Machine-learning estimates, not calculations

{"formula": "Pm-3m Ti3AlC(100) on P63/mmc Lu(0001)", "xc": "ML-predicted r²SCAN+rVV10", "work of separation [J m⁻²]": 3.23}
{"formula": "Nb5N6(0001) [P63/mcm]/Cs2GeF6(111) [Fm-3m] interface", "xc": "ML-predicted r²SCAN+rVV10", "remark": "this method failed a lab check: work of separation", "work of separation [J m⁻²]": 0.81}
{"formula": "PbZrO3(001) [Pbam]/CdSnP2(100) [I-42d] interface", "xc": "ML-predicted r²SCAN+rVV10", "work of separation [J m⁻²]": 0.67}
{"formula": "Ca2Ge(100) [Pnma]/Li2AgSb(100) [F-43m] interface", "xc": "ML-predicted r²SCAN+rVV10", "work of separation [J m⁻²]": 1.39}